{"formula": "Cu8Mg3Mn", "sg": "R3m, #160", "xc": "ML-DFT (r2SCAN)", "R(450 nm) [%]": 61.9}